Surrogate-model predictions

Within ML-predicted HSE06, a nearest-neighbor pair of Sb on the Si site and substitutional Mg on the Si sublattice in 4H-SiC [P63mc] is found to have a stabilization energy of the pair in Mg_Si(-1) + Sb_Si(+1) → Mg_Si–Sb_Si(0) of 0.48 eV.